Formula	Symmetry	Functional	Absorption of a small sphere in water (400 to 700 nm) [μm²/μm³]
Sc2Hf6Si	P-62m, #189	ML-r2SCAN	14
P6SnTe5	C2/m	ML-r2SCAN+rVV10	8.5
Ce2Ni2Sn	P4/mbm	ML-r2SCAN	14
Hg2Rh3PdGe4	P-4m2	ML-r2SCAN	18
Sn4In2Ir4Mg	I-42m, #121	ML-r2SCAN	7.4
Ca2Tm4V4PdRu9	P-3m1	ML-r2SCAN	11
Ga2V2Sc	P2_1/m, #11	ML-r2SCAN	12
RhYSr2La	P4/mmm, #123	ML-r2SCAN	27